hexagonal Mg(0001) grown on cubic Na$_2$Te(111), lattice match 2; ML-r²SCAN+rVV10 (remark: this method failed a lab check); ideal work of separation (W$_{sep}$): 0.28 J/m2
Fm-3m ScSb(100) on P63/m Ba4Ta2O9(0001); ML-r²SCAN+rVV10 (remark: this method failed a lab check); ideal work of separation (W$_{sep}$): 0.24 J/m2
cubic SrO(100) grown on rhombohedral RbSmS$_2$(10$\bar{1}$4); ML-r²SCAN+rVV10 (remark: this method failed a lab check); ideal work of separation (W$_{sep}$): 0.65 J/m2
I41/a ZrGeO4(001) on I-4 ZnAl2Se4(100), fit 2; ML-r²SCAN+rVV10 (remark: this method failed a lab check); ideal work of separation (W$_{sep}$): 0.26 J/m2
monoclinic Ba$_2$Bi$_2$O$_5$(100) grown on cubic PtIn$_2$(110); ML-r²SCAN+rVV10 (remark: this method failed a lab check); ideal work of separation (W$_{sep}$): 0.86 J/m2
Fm-3m KCl(100) on C2/m Ga2O3(100); ML-r²SCAN+rVV10 (remark: this method failed a lab check); ideal work of separation (W$_{sep}$): 0.33 J/m2
hexagonal NbAu$_2$(10$\bar{1}$1) grown on cubic Bi$_4$Si$_3$O$_{12}$(110); ML-r²SCAN+rVV10 (remark: this method failed a lab check); ideal work of separation (W$_{sep}$): 1.43 J/m2
orthorhombic WP$_2$(010) grown on hexagonal Ti$_2$AlN(0001); ML-r²SCAN+rVV10 (remark: this method failed a lab check); ideal work of separation (W$_{sep}$): 4.10 J/m2
W(100) (Im$\bar{3}$m) grown on cubic InP(110); ML-r²SCAN+rVV10 (remark: this method failed a lab check); ideal work of separation (W$_{sep}$): 3.48 J/m2
Im-3m Ta(100) on P-3c1 Mg4Nb2O9(0001), fit 2; ML-r²SCAN+rVV10 (remark: this method failed a lab check); ideal work of separation (W$_{sep}$): 1.76 J/m2
orthorhombic P(010) grown on cubic CsPbF$_3$(100); ML-r²SCAN+rVV10 (remark: this method failed a lab check); ideal work of separation (W$_{sep}$): 0.30 J/m2
trigonal Pr$_2$O$_2$Se(01$\bar{1}$1) grown on monoclinic TlAsS$_2$(001); ML-r²SCAN+rVV10 (remark: this method failed a lab check); ideal work of separation (W$_{sep}$): 0.43 J/m2
I-42d CaGeN2(110) on P63/mmc La(0001); ML-r²SCAN+rVV10 (remark: this method failed a lab check); ideal work of separation (W$_{sep}$): 2.48 J/m2
TiSi$_2$(010) (Fddd) grown on hexagonal Pt$_2$B(0001); ML-r²SCAN+rVV10 (remark: this method failed a lab check); ideal work of separation (W$_{sep}$): 3.91 J/m2
R-3m CuRhO2(10-14) on F-43m TiCoSb(110); ML-r²SCAN+rVV10 (remark: this method failed a lab check); ideal work of separation (W$_{sep}$): 3.11 J/m2
orthorhombic TiSi(001) grown on HfO$_2$(100) (Pca2$_1$); ML-r²SCAN+rVV10 (remark: this method failed a lab check); ideal work of separation (W$_{sep}$): 1.70 J/m2